an ML model of the study of a defect (r2SCAN+rVV10, against HSE06's band edges) predicts that Cu on In's site in Ba4In2Te2Se5 [P4/mbm] (remark: further charges may be stable) has a defect formation energy E_f (E_F at midgap, most favorable chemical potentials) of 0.4 eV. ML-r2SCAN with HSE06 band edges gives a missing Se atom in rhombohedral ordered ZrTe0.5SeS0.5 [#148] (under the most favorable growth conditions for the defect) (remark: further charges may be stable) a formation energy with the Fermi level at midgap of 1.4 eV. ML-r2SCAN with HSE06 band edges predicts that Sm on Cu's site in Cu6SnWS8 [F-43m] (in the growth that favours it most) (remark: further charges may be stable) has a formation energy with the Fermi level at midgap of 2.4 eV. ML-r2SCAN with HSE06 band edges gives a missing Se atom in monoclinic Sm3ONSe2 [#12] (under the most favorable growth conditions for the defect) (remark: further charges may be stable) a formation energy with the Fermi level at midgap of 0.5 eV.